A fitted model's guesses for known or invented materials (not calculations).

formula	space group	case	method	remark	result
RhPb2/InAlAs2(001) contact	-	-	ML-r²SCAN with HSE06 band edges	this method failed a lab check	Schottky barrier height for electrons 0.65 eV
FePt3	#221	neutral Pt monovacancy, Pt-rich	ML-r2SCAN	-	formation energy 1.53 eV
ScLaBe2O5(100) slab	#5	-	ML-r2SCAN	-	surface energy 1.27 J m⁻²
Ti3Ir2Cu(131) slab	#65	-	ML-r2SCAN	-	work function 4.32 eV
Ba(110) deposited on SnO2-terminated BaSnO3(001)	-	-	ML-r²SCAN+rVV10 with HSE06 band edges	-	Schottky barrier height for electrons -0.74 eV
Co21W3S8F40	#44	-	ML-r²SCAN+U	-	hole effective mass 12.0 m_e
Y4Al2O9	#14	substitutional N impurity at the O site	ML-HSE06	further charges may be stable	(0/-1) charge transition level above the VBM 2.44 eV
amorphous S50Ge22Ga14Se14	-	-	ML-r²SCAN+D3	a learned potential made the glass	ΔE_form -0.40 eV atom⁻¹
K2CdGeSe4	#121	Se monovacancy	ML-r²SCAN+rVV10 with HSE06 band edges	further charges may be stable	(0/-1) charge transition level above the VBM 2.31 eV
InxAl1−xP (x = 0.5625)/In0.0625Al0.9375As0.9375Sb0.0625 heterojunction on a (110) Ge substrate	-	-	ML-HSE06 + SOC	this method failed a lab check	valence-band edge of In0.5625Al0.4375P above that of In0.0625Al0.9375As0.9375Sb0.0625 -0.37 eV
La2FeRuO8	#2	-	ML-r²SCAN+U	-	hole effective mass 5.1 m_e
YPd3Sb2	#12	-	ML-r2SCAN	-	bulk elastic modulus 113 GPa
Tm2O3(001) slab	#63	-	ML-r2SCAN	4f levels left out	valence band maximum below the vacuum level 5.86 eV
P4/nmm LaOCl(001) on I-42d MgSiAs2(101)	-	-	ML-r²SCAN+rVV10 with HSE06 band edges	-	valence-band edge of LaOCl above that of MgSiAs2 -3.24 eV
ScRuGa3	#221	-	ML-r²SCAN+rVV10	-	G-modulus 71 GPa
Sr3NI3	#34	-	ML-r²SCAN+rVV10	-	enthalpy of formation -1.68 eV atom⁻¹
amorphous Ni24Fe35Ta21P20	-	-	ML-r2SCAN	a learned potential made the glass	material density 10.20 g/cm3
Cs10RbAg10Sb6As	#139	at 300 K	ML-r²SCAN+rVV10	-	isotopically pure κph 0.37 W/mK
La2NiTiO6(010) slab	#14	from the bulk band edges	ML-r2SCAN	-	valence band maximum below the vacuum level 5.93 eV
In0.1875Ga0.8125As0.8125Sb0.1875/InAs heterojunction on a (001) GaAs substrate	-	-	ML-HSE06 + SOC	this method failed a lab check	valence-band edge of In0.1875Ga0.8125As0.8125Sb0.1875 above that of InAs 0.03 eV
Zn2Cd6Te3Se4S	C2/c	-	ML-r2SCAN	-	G-modulus 16.9 GPa
La10Mn5Ni3Pt12	C2/m	(11-1) surface	ML-r2SCAN	-	work function 2.92 eV
crystalline IrW deposited on amorphous ZrO2	-	-	ML-r2SCAN	a learned potential made the glass; this method failed a lab check	effective workfunction Φ_eff 4.37 eV
amorphous Ta2O5-Bi2O3 (molar ratio 90:10)	-	-	ML-r²SCAN+rVV10	a learned potential made the glass	tensile modulus 87 GPa
amorphous SnO2-Nb2O5-Y2O3 (molar ratio 75:14.4:10.6)	-	-	ML-r2SCAN	a learned potential made the glass	static dielectric constant ε0 16.8
C7H8N2O2	#2	substitutional Y impurity at the N site	ML-r²SCAN with HSE06 band edges	further charges may be stable	(+1/0) charge transition level above the VBM 1.19 eV
CrS3	#11	substitutional P impurity at the S site	ML-r²SCAN+rVV10 with HSE06 band edges	further charges may be stable	(0/-1) charge transition level above the VBM 0.67 eV
amorphous SiO2/HfO2 with a mixed-oxide dipole layer (50% Na, 50% Ga)	-	-	ML-r2SCAN	a learned potential made the glass; this method failed a lab check; the HfO2 is largely crystalline	ΔVth -0.862 V
K0.5Na0.5SbO3/Ba0.5Pb0.5TiO3 on SrTiO3(001)	-	-	an ML model of a dielectric-dependent hybrid + SOC	this method failed a lab check	conduction-band edge of Ba0.5Pb0.5TiO3 above that of K0.5Na0.5SbO3 1.74 eV
CsLi6NbS6	#166	-	ML-r2SCAN	-	CBM effective mass 1.38 m_e
Sr4La4NdBiO14	#40	-	ML-r2SCAN	-	hole effective mass 4.2 m_e
bilayer CdMn2O2Br2	-	-	ML-r²SCAN+rVV10	this method failed a lab check	ideal work of separation 0.270 J m⁻²